Gd5In3O12 (R-3)
functional: ML-r²SCAN
formation enthalpy: -3.01 eV atom⁻¹